Surrogate-model predictions

When Al on Si's site next to O on Si's site in diamond cubic Si [Fd-3m] is calculated with ML-HSE06 (remark: shallow levels aren't counted), the (0/−) acceptor level above the valence band is 0.93 eV.

We ran surrogate HSE06 on substitutional Cu on the Ga site complexed with the Ga vacancy in monoclinic gallium(III) oxide and found that its complex binding energy for Fermi level at the conduction band minimum (> 0 is attractive) is -1.45 eV.